Estimates from a network trained on simulations for known or invented materials (not calculations)

We ran ML-r²SCAN on Mg₄GeSi (space group R3̄m, no. 166) and found that its average phonon wavenumber is 212 cm^-1.
We ran ML-r²SCAN on Ga2AsS4 (space group P4/nnc) and found that its electron effective mass in the ab plane is 1.6 m0.
When Hf2Ru5SiPt2 (space group P4/mbm) is calculated with ML-r²SCAN, the energy of the lowest-lying plasmon is 18 eV.
When P4/mmm CoPt(001) grown on Im3̄m W(110) is calculated with ML-r2SCAN+rVV10, the contact potential is -0.2 eV.
We ran ML-r²SCAN on Zr₆Al₇Pd₅Ru (space group Pm, no. 6) and found that its energy of the lowest-lying plasmon is 16 eV.
When Pd₈InGa₄ (space group C2/m, no. 12) is calculated with ML-r²SCAN, the free-carrier plasma energy without interband screening is 5.1 eV.
We ran ML-r2SCAN+rVV10 on R3̄m GeSb₂Te₄(0001) grown on Cmc2₁ ZrGeTe₄(010) and found that its interfacial dipole is 0.0 eV.
When BaC6O13 (space group I-42m) is calculated with ML-r²SCAN, the vib. free energy (200 K) is 110 meV atom⁻¹.